Values estimated by a neural network for materials that may not exist.

1. (1 2 1)-oriented orthorhombic NdCuO3 surface (No. 74): ML-BEEF-vdW, on RPBE's structures ΔE_ads of H* (DFT, BEEF-vdW) -2.1 eV
2. film of δ-NbN(100) on WSe2(0001): ML-r2SCAN+rVV10 (remark: this method failed a lab check) work of separation W_sep 0.7 J m⁻²
3. BaZn4O5 (Cmc21), interstitial H: ML-DFT-HSE06 (remark: further charges may be stable) (0/+) CTL above the VBM 2.9 eV
4. (0 2 1)-oriented orthorhombic TaMoB2 surface (No. 59): ML-RPBE DFT-RPBE adsorption energy E_ads of N -1.3 eV
5. monoclinic ZrCo2SnGeO8 (No. 15): ML-HSE06, on the structure from r2SCAN+U high-frequency dielectric constant 4.1
6. CoIn/amorphous HfO2 gate stack: ML-DFT-r2SCAN (remark: a learned potential made the glass; this method failed a lab check) EWF 4.0 eV
7. hexagonal ordered Hg0.4Zn0.6Te (No. 187): ML-r2SCAN+rVV10 formation energy from the elements -0.3 eV/atom
8. trigonal SrYbMo2Bi2H2 (No. 156): ML-DFT-HSE06 predicted band-gap energy 0.1 eV
9. orthorhombic Li2MoO4 (lithium orthomolybdate) (No. 62), (2 0 1)-oriented surface: ML-r2SCAN+rVV10 surface energy γ 0.5 J m⁻²
10. monolayer ZrNCl on NiTe2: ML-r2SCAN+rVV10 unrelaxed separation energy per unit area 0.2 J m⁻²
11. tetragonal Sr2OSe (No. 129): ML-r2SCAN+rVV10 formation energy from the elements -2.7 eV/atom
12. orthorhombic Cs4La8Cu3AgS16 (No. 63): ML-r2SCAN+rVV10 (remark: without LO-TO splitting) top zone-centre optical mode 325 cm-1